Surrogate-model predictions for materials that may not exist (not calculations)

ML-HSE06+D3 run on Be4Ge2HI4Te [P-3m1] finished: estimated band gap including spin-orbit coupling = 1.37 eV
ML-HSE06 run on C1 Ge1 [No. 186] finished: Δn = 0.041
ML-r2SCAN run on Hf2S3 [C2/m] finished: interband ε_2 at 0.75 eV = 19.4
ML-r2SCAN run on At1 P3 Sc8 Se4 [No. 166] finished: unscreened free-electron (Drude) plasma energy = 3.20 eV
ML-r2SCAN run on Cl1 O3 Sm1 Sn1 [No. 14] finished: position of the strongest infrared absorption band = 392 cm-1
ML-r2SCAN run on Fe1 In2 Zn3 [No. 123] finished: reflectivity at 450 nm = 72.7 %
ML-r2SCAN+U+rVV10 run on Cs8Rb4Gd3BiBr24 [Cm] finished: energy of the next same-spin conduction band above the lowest conduction band = 0.02 eV
ML-r2SCAN run on Mg2 O8 Ti3 [No. 12] finished: n = 2.14
ML-r2SCAN run on H1 Ni2 Ti3 [No. 123] finished: D(E_F) = 0.83 per eV per atom
ML-r2SCAN run on Fe16 Ir1 Mn2 Zn2 Zr6 [No. 57] finished: estimated band gap including spin-orbit coupling = 0.00 eV
ML-r2SCAN run on ZnIn6Ga [Amm2] finished: minimum unscreened plasma energy over polarizations = 8.86 eV
ML-r2SCAN run on Mg1 Pd9 Si2 [No. 123] finished: interband ε_2 at 1.25 eV = 33.5